Machine-learning estimates, not calculations

Q: What does estimated r2SCAN+rVV10 give for rhombohedral Y6WO12 (01-12) covered by tetragonal NbP (001) (remark: this method failed a lab check: work of separation)?
A: The work of separation W_sep is 2.05 J m⁻².

Task: estimate the estimated r2SCAN+rVV10 result for Fd-3m PrPt2(111) on P63/mmc TaS2(0001).
Answer: work of separation W_sep 2.3 J m⁻²

Q: What does estimated r2SCAN+rVV10 give for tetragonal MgSiAs2 (001) covered by tetragonal Ba2PbO4 (001)?
A: The work of separation W_sep is 1.31 J m⁻².

Task: estimate the estimated r2SCAN+rVV10 result for the HfO2 (001) (baddeleyite type)/Ba (110) interface (remark: this method failed a lab check: a work of adhesion's change between two substrates).
Answer: work of separation W_sep 1.31 J m⁻²

Q: What does estimated r2SCAN+rVV10 give for cubic Yb (111) covered by α-Ga (100)?
A: The work of separation W_sep is 2.07 J m⁻².

Q: What does estimated r2SCAN+rVV10 give for I4/mmm In(110) on P6/mmm BaAg5(11-21)?
A: The work of separation W_sep is 1.52 J m⁻².

Task: estimate the estimated r2SCAN+rVV10 result for tetragonal BaTiO3 (100) covered by rock-salt KI (100).
Answer: work of separation W_sep 0.42 J m⁻²

Task: estimate the estimated r2SCAN+rVV10 result for rhombohedral Ca2Pt3O8 (0001) covered by cubic Sc3InN (100) (remark: this method failed a lab check: work of separation).
Answer: work of separation W_sep 5.67 J m⁻²

Q: What does estimated r2SCAN+rVV10 give for emplectite BiCuS2 (001) covered by cubic Fe (110) (remark: this method failed a lab check: work of separation)?
A: The work of separation W_sep is 2.21 J m⁻².

Q: What does estimated r2SCAN+rVV10 give for Fm-3m Al(111) on Fm-3m TmN(100) (remark: this method failed a lab check: work of separation)?
A: The work of separation W_sep is 1.71 J m⁻².

Q: What does estimated r2SCAN+rVV10 give for pyrite-type PtAs2 (110) covered by rhombohedral NiS (02-21) (remark: this method failed a lab check: work of separation)?
A: The work of separation W_sep is 1.5 J m⁻².

Q: What does estimated r2SCAN+rVV10 give for cubic NaCl (110) covered by cubic Ge (100)?
A: The work of separation W_sep is 0.42 J m⁻².

Task: estimate the estimated r2SCAN+rVV10 result for trirutile ZnSb2O6 (100) covered by γ-AgI (110).
Answer: work of separation W_sep 0.45 J m⁻²

Task: estimate the estimated r2SCAN+rVV10 result for the monoclinic tungsten trioxide-structured WO3 (−101)/Hf (0001) interface (remark: this method failed a lab check: a work of adhesion's change between two substrates).
Answer: work of separation W_sep 2.36 J m⁻²

Q: What does estimated r2SCAN+rVV10 give for hexagonal Cr2AlC (0001) covered by hexagonal MnAs (10-10)?
A: The work of separation W_sep is 3.18 J m⁻².

Task: estimate the estimated r2SCAN+rVV10 result for P213 RuGe(100) on P63mc AlN(10-10).
Answer: work of separation W_sep 2.25 J m⁻²

Q: What does estimated r2SCAN+rVV10 give for Ccce AuSn4(001) on P63/mmc Cr2AlC(0001)?
A: The work of separation W_sep is 2.89 J m⁻².

Task: estimate the estimated r2SCAN+rVV10 result for hexagonal TaB2 (10-12) covered by orthorhombic Nb2C (201).
Answer: work of separation W_sep 4.17 J m⁻²

Q: What does estimated r2SCAN+rVV10 give for I4/mmm La2BiO2(103) on F-43m TbNiSb(110) (remark: this method failed a lab check: work of separation)?
A: The work of separation W_sep is 1.37 J m⁻².

Q: What does estimated r2SCAN+rVV10 give for hexagonal Be (0001) covered by cubic LaPt2 (110)?
A: The work of separation W_sep is 3.15 J m⁻².

Q: What does estimated r2SCAN+rVV10 give for the Mo-terminated rhombohedral MoB2-structured MoB2 (0001)/Sr (001) interface (remark: this method has passed no lab check, and failed one on pairs that react)?
A: The work of separation W_sep is 1.81 J m⁻².

Q: What does estimated r2SCAN+rVV10 give for hexagonal Zr (0001) covered by hexagonal BaAg5 (11-21)?
A: The work of separation W_sep is 2.38 J m⁻².

Task: estimate the estimated r2SCAN+rVV10 result for hexagonal Pd2Si (10-10) covered by tetragonal Mo3B2 (110).
Answer: work of separation W_sep 4.23 J m⁻²

Q: What does estimated r2SCAN+rVV10 give for FeB-type ZrGe (010) covered by tetragonal WB (112)?
A: The work of separation W_sep is 3.16 J m⁻².